Estimates for ideal, clean interfaces

ML-r2SCAN+rVV10 run on Fm-3m Pd(111) on Pm-3m Ni3Ge(110) finished: interfacial work of separation = 4.2 J m-2
ML-r2SCAN+rVV10 run on bcc Mo (100) on top of orthorhombic NbB (010) finished: interfacial work of separation = 7.4 J m-2